Compound; Space group; Method; Hole mass [m_e]
Hf1 Na4 O4; P-1; ML-r2SCAN; 13.2
Nd4 Pt3 S12; R3c; ML-r2SCAN; 1.65
Ag1 C2 F3 O2; P2_1/c; ML-r2SCAN+rVV10; 6.5
C18H14N4; P-1; ML-r2SCAN+rVV10; 5.6
Sr2Ca3ErO12; I-4; ML-r2SCAN; 7.6
Al3 Cr1 S8 Zn2; Cc; ML-r2SCAN; 2.03
Mn1 Na2 O8 Sn3; R-3m; ML-r2SCAN+U; 10.5
Br1 La1 O21 P6 Sr5; P6_3/m; ML-r2SCAN; 7.0
F1 Ge4 H5 N2 O4; P2_1/c; ML-r2SCAN+rVV10; 2.93
SrP2O6; P21; ML-r2SCAN; 9.4
Ba6Sr2Sc8S5O15; P21/c; ML-r2SCAN; 1.74
Fe3 In3 Mn1 O12 Sc1; Pmma; ML-r2SCAN+U; 4.3
C8H6F2CdN4; Cmcm; ML-r2SCAN+rVV10; 3.13
As7 Ba32 I40 Sb1; Fdd2; ML-r2SCAN+rVV10; 6.4
ordered Cs1.5Na0.5S; P2_1/m; ML-r2SCAN+rVV10; 3.7
Rb3BeF5; I4/mcm; ML-r2SCAN; 6.5
CaGe4N6; Cmcm; ML-r2SCAN; 2.03
Ge3 O8 Se1; C2/c; ML-r2SCAN; 4.5
B1 Ba3 N3; P4/mmm; ML-r2SCAN; 0.82
F5 Ir1 K1; C2/c; ML-r2SCAN; 7.3
In3 Rb1 S5; C2/m; ML-r2SCAN; 1.87
Ni1 O6 Sr2 W1; P3_221; ML-r2SCAN; 4.0
Br4 Nd1 Tl1; C2/m; ML-r2SCAN+rVV10; 1.00
Br1 O3 Rb1 U1; Cmcm; ML-r2SCAN; 3.3
Cd3 Mn1 Se4; Cm; ML-r2SCAN+rVV10; 1.10
Ca3MoO6; R-3; ML-r2SCAN; 5.8
Be5 Te6 Zn1; P3m1; ML-r2SCAN+rVV10; 0.48
Ca2 F8 W1; P-1; ML-r2SCAN+U+rVV10; 20.3
Ga3 H5 N6 Se2 Si2; C2/m; ML-r2SCAN+rVV10; 2.00
K3Ra10Tl2At5O30; C2/c; ML-r2SCAN; 3.5
CaMo2O6F2; P-3; ML-r2SCAN+rVV10; 7.2
Ag1 La1 Se3 Sr1; Pnma; ML-r2SCAN+rVV10; 1.10